## B3 MgTe, As_Te
ML-r2SCAN+rVV10 with HSE06 band edges results
remark: further charges may be stable
transition level ε(-1/0) measured from the VBM: 1.03 eV

## CuGaTeS (Cc), N on S's site
ML-r2SCAN with HSE06 band edges results
remark: further charges may be stable
transition level ε(-1/0) measured from the VBM: 0.04 eV

## C6H6BClO2 (P21/c), B vacancy
ML-hybrid DFT (HSE06) results
remark: further charges may be stable
transition level ε(-1/0) measured from the VBM: 2.37 eV

## zircon-type HfSiO4, Si_Hf
ML-hybrid DFT (HSE06) results
remark: further charges may be stable
transition level ε(-1/0) measured from the VBM: 5.28 eV

## Zn8Sb2Se2S9 (R3m), S_Zn
ML-r2SCAN+rVV10 with HSE06 band edges results
remark: further charges may be stable
transition level ε(-1/0) measured from the VBM: 1.10 eV

## WMoS4 (Cmm2), Ni on W's site
ML-r2SCAN+rVV10 with HSE06 band edges results
remark: further charges may be stable
transition level ε(-1/0) measured from the VBM: 0.59 eV

## Ca2OHI (Pnma), I_i
ML-r2SCAN with HSE06 band edges results
remark: further charges may be stable
transition level ε(-1/0) measured from the VBM: 2.25 eV

## BiB2O4F (P32), C on O's site
ML-DD-RSH-CAM results
remark: further charges may be stable
transition level ε(-1/0) measured from the VBM: 3.66 eV